| Compound | Symmetry | System | Functional | Result |
|---|---|---|---|---|
| La2Pd4Zn3Sn | P2/m | - | ML-r²SCAN | interband imaginary permittivity ε″ at 1 eV 38.7 |
| LiCaMoO4Cl | P2_1/m | - | ML-r²SCAN | estimated smallest direct band-gap energy E_g,dir 4.44 eV |
| Cs2GeCl4 | Pnma | - | ML-r2SCAN+rVV10 | estimated minimum vertical band gap in the presence of SOC 3.89 eV |
| zircon dysprosium vanadate | - | at a temperature of 300 K | ML-r2SCAN+U | percentage contribution of tunneling to thermal conductivity 4.6 |